Surrogate-model predictions

Q: What does ML-estimated r2SCAN+rVV10 give for Nb3Au(100) [Pm-3n] grown on CaO(100) [Fm-3m] (remark: this method failed a lab check: work of separation)?
A: The work of separation per unit area is 1.5 J m⁻².

Task: estimate the ML-estimated r2SCAN+rVV10 result for Cs(110) [Im-3m] grown on BaMg2As2(0001) [P-3m1] (remark: this method failed a lab check: work of separation).
Answer: work of separation per unit area 0.3 J m⁻²

Task: estimate the ML-estimated r2SCAN+rVV10 result for ScRh3(111) [Pm-3m] grown on TiO2(110) [P42/mnm] (remark: this method failed a lab check: work of separation).
Answer: work of separation per unit area 1.6 J m⁻²

Q: What does ML-estimated r2SCAN+rVV10 give for Th(111) [Fm-3m] grown on MgAu(111) [Pm-3m]?
A: The work of separation per unit area is 2.5 J m⁻².

Task: estimate the ML-estimated r2SCAN+rVV10 result for Pr(0001) [P63/mmc] grown on Ti(0001) [P63/mmc].
Answer: work of separation per unit area 2.7 J m⁻²

Task: estimate the ML-estimated r2SCAN+rVV10 result for Dy2O2Te(103) [I4/mmm] grown on MgAl2O4(110) [Fd-3m].
Answer: work of separation per unit area 1.4 J m⁻²

Q: What does ML-estimated r2SCAN+rVV10 give for TbMg(110) [Pm-3m] grown on TiSi2(021) [Cmcm]?
A: The work of separation per unit area is 2.5 J m⁻².

Task: estimate the ML-estimated r2SCAN+rVV10 result for CuMnAs(001) [P4/nmm] grown on HoS(100) [Fm-3m].
Answer: work of separation per unit area 1.9 J m⁻²

Q: What does ML-estimated r2SCAN+rVV10 give for P6322 Ni3N(10-11) on P-6m2 NbN(10-11)?
A: The work of separation per unit area is 4.3 J m⁻².

Q: What does ML-estimated r2SCAN+rVV10 give for Rh(100) [Fm-3m] grown on BaTiO3(110) [P4mm] (remark: this method failed a lab check: work of separation)?
A: The work of separation per unit area is 1.6 J m⁻².

Task: estimate the ML-estimated r2SCAN+rVV10 result for AuZn(100) [Pm-3m] grown on Sn(101) [I41/amd].
Answer: work of separation per unit area 1.7 J m⁻²

Task: estimate the ML-estimated r2SCAN+rVV10 result for Ni2Si(001) [Pnma] grown on Lu2Ti2O7(110) [Fd-3m] (remark: this method failed a lab check: work of separation).
Answer: work of separation per unit area 1.7 J m⁻²